Values estimated by a neural network for possibly hypothetical materials (not calculations)

Au₃IrGa₃Zn₁₃Mg₃ (P2₁/m) by ML-r2SCAN → formation energy -0.18 eV/atom
AlSb/InAsP (P content 12.5%), strained to GaSb (110) by ML-HSE06+SOC (remark: this method failed a lab check) → electron barrier from the first layer into the second -1.38 eV
Th₃La₃Si₄ (Amm2) by ML-r2SCAN → estimated band gap 0.00 eV
(101) MgLi₂O₂ surface (Immm) by ML-r2SCAN+U+rVV10 → surface energy 0.98 J/m2
InAsP (P content 25%)/Al₀.₁₂₅Ga₀.₈₇₅As₀.₅₆₂₅Sb₀.₄₃₇₅, strained to InP (110) by ML-HSE06+SOC (remark: this method failed a lab check) → electron barrier from the first layer into the second 0.47 eV
InZr₄C₂ (Cmcm) by ML-r2SCAN → formation energy -0.73 eV/atom
VEuBa₂O₆ (C222) by ML-r2SCAN+U (remark: without LO-TO splitting) → highest zone-center phonon frequency 808 cm-1
Pt₃Sn(111)–BaO(001) interface by ML-r2SCAN+rVV10 with HSE06 band edges → electron barrier 1.70 eV